These calculated values have been blurred a little, so none is exact

## ferroelectric orthorhombic hafnium dioxide, titanium–oxygen complex (Ti(Hf)–Oᵢ)
approximate HSE results
trap level Et − Ev (2+/0): 1.5 eV